Rough figures, taken from calculations and perturbed at random

Y2O3 [Ia-3], Al_Y + V_Y complex in the -3 charge state, bixbyite; approximate HSE06; migration barrier (in all three dimensions): 2.42 eV
fcc Ag, Si(Ag) diffusing via V(Ag); approximate r2SCAN; migration barrier (in all three dimensions): 0.84 eV
zinc-blende ZnTe, -1 state of N atom at an interstitial site; approximate r2SCAN (remark: The final single points moved r2SCAN's barrier by +0.13 eV, so it depends on the k-points, or on which electronic state a run finds); migration enthalpy (in all three dimensions): 1 eV
Ga2O3 [C2/m], S hopping via vacancies, β-phase, on O's site, paired with a vacancy of O, charge 0; approximate r2SCAN; hopping barrier for long-range diffusion (along [0 1 0]): 3.17 eV
CoSi2 [Fm-3m], Pd_Co + V_Co complex, fluorite-type; approximate r2SCAN; hopping barrier for long-range diffusion (in all three dimensions): 2.42 eV
In2O3 [Ia-3], Cl migration by the vacancy mechanism, bixbyite, on O's site, paired with a vacancy of O, charge +3; approximate r2SCAN; migration barrier (in all three dimensions): 2.44 eV
zinc-blende InP, mobile interstitial Li carrying total charge +1; approximate r2SCAN; migration enthalpy (in all three dimensions): 0.82 eV
orthorhombic Si2N2O, mobile interstitial Pd carrying total charge 0; approximate HSE06; migration barrier (along [0 0 1]): 0.29 eV
rutile SnO2, +2 state of mobile interstitial Ni, unpaired electrons: 2; approximate r2SCAN (remark: By the program's test, r2SCAN's top is a crossing of two electronic states, and not a smooth saddle); migration energy (along [0 0 1]): 0.72 eV
GaN [P63mc], interstitial indium diffusion, wurtzite, charge +3; approximate HSE06 (remark: In r2SCAN a form with the displaced host atom further from the guest, or the host further rearranged, lies up to 0.3 eV below the lowest compact form); kinetic barrier to long-range diffusion (within the (0 0 1) plane): 1.32 eV
Al2O3 [R-3c], mobile interstitial Br with charge +1, corundum; approximate r2SCAN; rate-limiting migration barrier (in all three dimensions): 2.1 eV
SiO2 [P3221], Ar migration by the interstitial mechanism, α-quartz, charge 0; approximate r2SCAN; activation energy for migration (along [0 0 1]): 0.25 eV